Predictions of a model fitted to DFT for possibly hypothetical materials (not first-principles results).

[ML-r2SCAN+rVV10] monolayer MoTe2 on Pt(100): work of adhesion W_adh for rigid separation = 1.73 J/m^2
[ML-r2SCAN+rVV10] 1L-PtTe₂ contacted by Ru(0001): work of adhesion W_adh for rigid separation = 1.93 J/m^2
[ML-r2SCAN+rVV10] 1L-WS₂ contacted by Zr(0001): work of adhesion W_adh for rigid separation = 2.49 J/m^2
[ML-r2SCAN+rVV10] 1L-PbI₂ contacted by Bi(0001): work of adhesion W_adh for rigid separation = 0.21 J/m^2
[ML-r2SCAN+rVV10] 1L-WSe₂ contacted by Re(0001): work of adhesion W_adh for rigid separation = 1.17 J/m^2
[ML-r2SCAN+rVV10] 1L-WSSe (S side down) contacted by Zn(101̄0): work of adhesion W_adh for rigid separation = 0.42 J/m^2
[ML-r2SCAN+rVV10] 1L-Sb₂Te₃ contacted by Zn(101̄0): work of adhesion W_adh for rigid separation = 0.45 J/m^2
[ML-r2SCAN+rVV10] 1L-ZrS₂ contacted by Re(0001): work of adhesion W_adh for rigid separation = 1.76 J/m^2